| Compound | Symmetry | Functional | Remark | Predicted bandgap [eV] |
|---|---|---|---|---|
| Sr2RhCu2 | #115 | ML-DFT (r2SCAN) | - | 0.00 |
| Tm6Fe2Ga | #71 | ML-DFT (r2SCAN) | 4f levels left out | 0.00 |
| SrMn2GaGe | #107 | ML-DFT (r2SCAN) | - | 0.00 |
| BaAl6Co6 | P-1 | ML-DFT (r2SCAN) | - | 0.00 |
| FrGaSiO4 | #33 | ML-DFT (r2SCAN) | - | 4.55 |
| Ti5AlVRe5C12 | #12 | ML-DFT (r2SCAN) | - | 0.00 |
| Li4CrSe5 | #15 | ML-DFT (r2SCAN) | - | 0.00 |
| C7H7I | P-62c | ML-r²SCAN+rVV10 | - | 3.43 |